# Properties predicted by machine learning for possibly hypothetical materials (not first-principles results)

## a-Sn0.42In0.33Al0.19Hf0.06O1.74
ML-r2SCAN+rVV10 results
remark: a learned potential made the glass
formation energy: -2.14 eV/atom

## a-In0.43Hf0.29Zn0.28O1.505
ML-r2SCAN+rVV10 results
remark: a learned potential made the glass
formation energy: -2.37 eV/atom

## a-Ta0.89Bi0.11O2.39
ML-r2SCAN+rVV10 results
remark: a learned potential made the glass
formation energy: -2.90 eV/atom

## amorphous In43B31P26 oxide
ML-r2SCAN+rVV10 results
remark: a learned potential made the glass
formation energy: -2.25 eV/atom

## amorphous aluminum hafnium silicon lanthanum oxynitride (Hf/(Al+Hf+Si+La) = 0.29, Si/(Al+Hf+Si+La) = 0.06, La/(Al+Hf+Si+La) = 0.05, N/(N+O) = 0.05)
ML-r2SCAN+rVV10 results
remark: a learned potential made the glass
formation energy: -3.28 eV/atom

## a-Hf0.45Ta0.43La0.12O2.155
ML-r2SCAN+rVV10 results
remark: a learned potential made the glass
formation energy: -3.44 eV/atom

## Fe0.27Zr0.19Co0.14B0.4 metallic glass
ML-r2SCAN meta-GGA results
remark: a learned potential made the glass
formation energy: -0.22 eV/atom

## a-Si0.69Mg0.22K0.09O1.645
ML-r2SCAN+rVV10 results
remark: a learned potential made the glass
formation energy: -2.95 eV/atom

## a-Si0.64Ba0.24P0.12O1.82
ML-r2SCAN+rVV10 results
remark: a learned potential made the glass
formation energy: -3.01 eV/atom

## Ni0.64B0.13P0.23 metallic glass
ML-r2SCAN meta-GGA results
remark: a learned potential made the glass
formation energy: -0.29 eV/atom

## a-B0.62Lu0.22Si0.16O1.58
ML-r2SCAN+rVV10 results
remark: a learned potential made the glass
formation energy: -2.90 eV/atom

## amorphous C53Si22N25 at 3.186 g/cm³
ML-r2SCAN+rVV10 results
remark: a learned potential made the glass
formation energy: -0.02 eV/atom

## a-In0.69Sn0.21W0.1O1.755
ML-r2SCAN+rVV10 results
remark: a learned potential made the glass
formation energy: -1.84 eV/atom

## a-Ti0.27In0.21Te0.52
ML-r2SCAN+rVV10 results
remark: a learned potential made the glass
formation energy: -0.38 eV/atom

## amorphous C83H17 at 2.665 g/cm³
ML-r2SCAN+rVV10 results
remark: a learned potential made the glass
formation energy: 0.47 eV/atom

## Zr0.6Ca0.28Ta0.12 metallic glass
ML-r2SCAN meta-GGA results
remark: a learned potential made the glass
formation energy: 0.27 eV/atom

## amorphous Sn69Zn23Ga8 oxide
ML-r2SCAN+rVV10 results
remark: a learned potential made the glass
formation energy: -1.73 eV/atom

## Cu0.65W0.2Ni0.11Bi0.04 metallic glass
ML-r2SCAN meta-GGA results
remark: a learned potential made the glass
formation energy: 0.28 eV/atom

## amorphous Hf36La34Zr30 oxynitride with 7% N
ML-r2SCAN+rVV10 results
remark: a learned potential made the glass
formation energy: -3.58 eV/atom

## amorphous silicon aluminum oxynitride (Al/(Si+Al) = 0.44, N/(N+O) = 0.52)
ML-r2SCAN+rVV10 results
remark: a learned potential made the glass
formation energy: -2.02 eV/atom

## a-Si0.08As0.12Se0.8
ML-r2SCAN+rVV10 results
remark: a learned potential made the glass
formation energy: -0.06 eV/atom

## a-Ge0.3Te0.2Se0.26S0.24
ML-r2SCAN+rVV10 results
remark: a learned potential made the glass
formation energy: -0.16 eV/atom

## a-Hf0.49Y0.28Ta0.23O1.975
ML-r2SCAN+rVV10 results
remark: a learned potential made the glass
formation energy: -3.62 eV/atom

## amorphous hafnium zinc oxynitride (Zn/(Hf+Zn) = 0.33, N/(N+O) = 0.19)
ML-r2SCAN+rVV10 results
remark: a learned potential made the glass
formation energy: -2.81 eV/atom

## amorphous B59Zn22Si19 oxide
ML-r2SCAN+rVV10 results
remark: a learned potential made the glass
formation energy: -2.44 eV/atom

## a-Zr0.58Y0.37Ti0.05O1.815
ML-r2SCAN+rVV10 results
remark: a learned potential made the glass
formation energy: -3.74 eV/atom

## a-B0.42Lu0.37Al0.13Ti0.08O1.54
ML-r2SCAN+rVV10 results
remark: a learned potential made the glass
formation energy: -3.19 eV/atom

## amorphous Si41N54C5 at 2.691 g/cm³
ML-r2SCAN+rVV10 results
remark: a learned potential made the glass
formation energy: -0.95 eV/atom

## a-Al0.44La0.3P0.26O1.76
ML-r2SCAN+rVV10 results
remark: a learned potential made the glass
formation energy: -3.25 eV/atom

## amorphous Zr62Ba38 oxynitride with 27% N
ML-r2SCAN+rVV10 results
remark: a learned potential made the glass
formation energy: -2.92 eV/atom

## amorphous aluminum silicon boron oxynitride (Si/(Al+Si+B) = 0.33, B/(Al+Si+B) = 0.24, N/(N+O) = 0.33)
ML-r2SCAN+rVV10 results
remark: a learned potential made the glass
formation energy: -2.29 eV/atom

## a-In0.67Si0.23Ga0.1O1.615
ML-r2SCAN+rVV10 results
remark: a learned potential made the glass
formation energy: -2.11 eV/atom